cubic Co2MnSi (111) on an antifluorite potassium sulfide (111) substrate by ML-r²SCAN+rVV10 with HSE06 band edges (remark: this method failed a lab check) -> hole injection barrier 3.1 eV
Pd5NiAs (R-3m, No. 166) by ML-r2SCAN -> magnitude of the spin polarisation of the Fermi-level density of states 0 %
Ni3Ti3Tb5Li2O6 (Cm, No. 8) by ML-r2SCAN (remark: 4f moments left out) -> spin polarization of the density of states at the Fermi level 2 %
SnSr3O5 (I4/mcm, No. 140), at 300 K by ML-r2SCAN -> percentage of the inverse lifetime of heat-carrying phonons due to four-phonon collisions 19
RhLa3Te2 (I4/mmm, No. 139) by ML-r²SCAN+rVV10 -> absorption cross section per unit volume of a small sphere in water from 400 to 700 nm 9 μm²/μm³
Ag2As3 (C2/m, No. 12) by ML-r2SCAN -> valence band DOS mass 1.0 m0
zirconium disilicide (001)–titanium aluminide (101) interface by ML-r²SCAN+rVV10 (remark: this method failed a lab check) -> Young's contact angle 61 °
GaAs0.4375Sb0.5625/MgS on GaAs(001) by ML-HSE06 + SOC -> estimated band gap E_g of MgS 4.5 eV
Cs6Sb2O7 (P21/c, No. 14) by ML-r²SCAN+U -> Debye temperature θ_D 173 K
Pt15Sc16VO56 (R-3m), at 300 K by ML-r2SCAN -> isochoric heat capacity per unit volume 2.8 MJ/(m³ K)
Fe3V7Ge3As6 (P3121, No. 152) by ML-r2SCAN -> interband ε_2 at 5 eV 12
In3Cs5F14 (P4/mnc, No. 128) by ML-r²SCAN shifted to the HSE06 gap -> photon energy at which the direct absorption coefficient reaches 1 μm⁻¹ 7.4 eV
Zn2Mg10Ga (Fmmm, No. 69) by ML-r2SCAN -> interband ε_2 at 0.5 eV 160
SnUNaO6 (P-31c, No. 163) by ML-r²SCAN shifted to the HSE06 gap -> ideal PCE at 0.5 μm absorber thickness (direct transitions only) 1 %
Ho2Te5As (C2, No. 5) by ML-r²SCAN+rVV10 -> transverse contraction ratio 0.29
PSe2 (C2, No. 5) by ML-r²SCAN+rVV10 -> phonon contribution to the Helmholtz free energy (T = 100 K) 27 meV atom⁻¹